Se$_7$H$_6$AgF$_3$N$_4$O$_3$S (No. 4)
functional: ML-r2SCAN+rVV10
effective hole mass: 4.5 m_e

Y$_3$BiTe$_6$ (No. 155)
functional: ML-r2SCAN+rVV10
effective hole mass: 0.70 m_e

ordered MgS$_{0.5}$Se$_{0.5}$ (No. 115)
functional: ML-HSE06 with spin-orbit coupling where it matters, averaged at 300 K, over all directions
avg. m$_h$* at the HSE06 level: 1.29 m_e

Ca$_3$InCl$_3$F$_6$ (No. 176)
functional: ML-r2SCAN meta-GGA
effective hole mass: 4.0 m_e